{"formula": "ordered NaW0.5Mo0.5O3", "sg": "P2_1/c", "case": "temperature: 300", "xc": "ML-DFT (r2SCAN)", "isotopically pure average lattice thermal conductivity at 300 K (r2SCAN, BTE) [W/m·K]": 6.6}